Estimated by a model fitted to DFT

{"formula": "monoclinic zirconia", "case": "Se(O)–Hf(Zr)", "xc": "ML-predicted HSE06 hybrid DFT", "remark": "shallow levels aren't counted", "ε(+4/+2) − Ev [eV]": 0.91}
{"formula": "diamond-cubic germanium", "sg": "No. 227", "case": "diffusion of the I(Ge)-V(Ge) complex, charge state -1", "xc": "estimated HSE06 hybrid DFT", "migration barrier [eV]": 1.35}
{"formula": "wurtzite gallium nitride", "case": "Y(Ga)–In(Ga)", "xc": "ML-HSE06 hybrid DFT", "binding energy (energy cost of separating the pair) for neutral pair from neutral constituents [eV]": -0.05}
{"formula": "HfZrO4", "sg": "Pc", "case": "Be on Zr's site next to Ge on Zr's site, an ordered alloy", "xc": "ML-HSE06 hybrid DFT", "remark": "shallow levels aren't counted", "ε(+2/+1) − Ev [eV]": 0.55}
{"formula": "IGZO", "sg": "No. 10", "case": "Ta(Zn)–Hf(In), chemically ordered alloy", "xc": "estimated HSE06 hybrid DFT", "remark": "shallow levels aren't counted", "Ec − ε(+4/+3) [eV]": 0.76}
{"formula": "wurtzite AlN", "sg": "P63mc", "case": "Be on Al's site next to interstitial Al", "xc": "ML-estimated HSE06 hybrid DFT", "binding energy (energy cost of separating the pair) for Be(Al)⁻¹ + Alᵢ⁺¹ ⇌ (Be(Al)-Alᵢ)⁰ [eV]": 1.89}
{"formula": "CuAu-type In₀.₅Ga₀.₅As", "case": "Crᵢ–Lu(Ga), chemically ordered alloy", "xc": "ML-estimated HSE06 hybrid DFT", "remark": "shallow levels aren't counted", "ε(+2/+1) − Ev [eV]": 0.14}
{"formula": "diamond cubic Si", "sg": "Fd-3m", "case": "Te on Si's site next to interstitial Mn", "xc": "estimated HSE06 hybrid DFT", "binding energy (energy cost of separating the pair) for neutral pair from neutral constituents [eV]": 0.8}
{"formula": "bixbyite indium oxide", "sg": "No. 206", "case": "W(In)–Ag(In)", "xc": "surrogate HSE06 hybrid DFT", "binding energy (energy cost of separating the pair) for Fermi level at the host's own trapped hole's level [eV]": 0.03}
{"formula": "zinc-blende ZnTe", "sg": "No. 216", "case": "diffusion of the Sn(Zn)-V(Zn) complex, charge state 0", "xc": "ML-estimated r2SCAN meta-GGA", "migration barrier [eV]": 1.5}
{"formula": "ZB indium phosphide", "case": "O(P)–Fe(In)", "xc": "ML-predicted HSE06 hybrid DFT", "remark": "shallow levels aren't counted", "ε(+1/0) − Ev [eV]": 0.17}
{"formula": "α-quartz silica", "case": "Liᵢ–V(O)", "xc": "ML-HSE06 hybrid DFT", "binding energy (energy cost of separating the pair) for V(O)⁰ + Liᵢ⁻¹ ⇌ (V(O)-Liᵢ)⁻¹ [eV]": 0.88}